# Predictions of a model fitted to DFT for real and hypothetical materials

compound, symmetry, case, theory, remark, result
"Mo3Os on Si(111), with segregated Be", -, -, ML-r2SCAN with HSE06 band edges, this method failed a lab check, ΦBn 0.55 eV
largely disordered Hf3Ni on amorphous HfO2 with 2 O/nm² between them, -, -, ML-r2SCAN, a learned potential made the glass, unrelaxed W_sep 4.05 J m⁻²
Cs2SnAs2, Ibam, -, ML-HSEsol, -, high-frequency dielectric constant 5.66
"AlAs1−xSbx (x = 0.9375)/In0.625Al0.25Ga0.125Sb heterostructure, coherently strained to (001)-oriented Al0.375Ga0.625Sb", -, -, ML-HSE06 + SOC, this method failed a lab check, barrier height for holes going from the first layer to the second layer -0.55 eV
Ti2Al5Fe(210) surface, P-4m2, -, ML-r2SCAN, -, vacuum work function 4.24 eV
Ta2O5(111) (B-type pentoxide type) covered by NiAl(110), -, -, ML-r2SCAN+rVV10, this method failed a lab check, W_sep 0.91 J m⁻²
V2N(0001) surface, P-31m, -, ML-r2SCAN, -, surface energy γ 3.17 J m⁻²
Na3CuF6, Cmce, -, ML-r2SCAN, -, estimated bandgap 1.98 eV
La2Co7Ni2Ge4Pt, Cmcm, -, ML-r2SCAN, -, shear modulus 62 GPa
YZn12/4H-SiC(0001) contact, -, -, ML-r2SCAN, -, interfacial energy σ 1.88 J m⁻²
HfxZr1−xO2 (x = 0.6)/single-layer MoTe2, -, -, "ML-r2SCAN with hybrid band edges, after melting in r2SCAN", this method failed a lab check, barrier height for electrons going from the semiconductor to the insulator 1.55 eV
Mg3Sb2, C2/m, "antimony vacancy (V_{Sb}) diffusion, ion charge: 3, path: the easiest", ML-r2SCAN+rVV10 on a learned potential's paths, -, barrier height for migration 1.06 eV
amorphous Te12Bi10Se78, -, -, ML-r2SCAN with HSE06's shift, a learned potential made the glass; this method failed a lab check, estimated band gap energy by the Tauc method 1.12 eV
film of VNi3(001) [I4/mmm] on AgGaS2(101) [I-42d], -, -, ML-r2SCAN+rVV10, this method failed a lab check, W_sep 2.55 J m⁻²
P-3m1 TiTe2(0001) on Pmc21 ScAlN2(010) [wurtzite (10-10)], -, -, ML-r2SCAN+rVV10 with HSE06 band edges, this method failed a lab check, ΦBn 3.42 eV
CsCuThSe3, Cmcm, -, ML-r2SCAN+rVV10, -, me* 0.96 m₀
Ni(100) contact to single-layer PtTe2, -, -, ML-r2SCAN+rVV10 with HSE06 band edges, this method failed a lab check, ΦBn 0.99 eV
V3Ir3Al2(110) surface, P4/mmm, -, ML-r2SCAN, -, vacuum work function 4.73 eV
"HfO2 covered by SrRu, with 2 interfacial O atoms per nm²", -, -, ML-r2SCAN, a learned potential made the glass, unrelaxed W_sep 2.64 J m⁻²
Y2Pt2O7, Fd-3m, -, ML-r2SCAN+rVV10, -, shear modulus 105 GPa
ZnAlSiP3, P1, -, ML-r2SCAN+rVV10, -, r2SCAN-BTE orientationally averaged lattice thermal conductivity at 300 K in the isotopically pure limit 29.3 W m-1 K-1
ScGe(001) [Cmcm] contact on InGaN2(010) [Pmc2_1] [wurtzite (10-10)], -, -, ML-r2SCAN+rVV10 with HSE06 band edges, this method failed a lab check, ΦBn -0.13 eV
Eu2P3N7, P-42_1m, -, ML-r2SCAN, -, estimated bandgap 0.08 eV
film of K3OI(110) [Pm-3m] on NaLuS2(10-14) [R-3m], -, -, ML-r2SCAN+rVV10, this method failed a lab check, W_sep 0.35 J m⁻²